Estimates for ideal, clean interfaces

| Formula | Method | Remark | Interfacial work of separation [J/m²] |
|---|---|---|---|
| PtTe(0001) grown on HgF2(111) | ML-r2SCAN+rVV10 | this method failed a lab check: work of separation | 0.79 |
| NbAs(001) grown on bcc W(100) | ML-r2SCAN+rVV10 | - | 4.78 |